Calculated results with some random noise added

* monoclinic HfO2 (space group P21/c), C on O's site next to interstitial Li: approximate HSE06 (remark: the host may rearrange around C_O–Li_i(+7); C_O–Li_i(+7) may not be converged; C_O–Li_i(+5) may not be converged) (7+/5+) CTL above the VBM 1.91 eV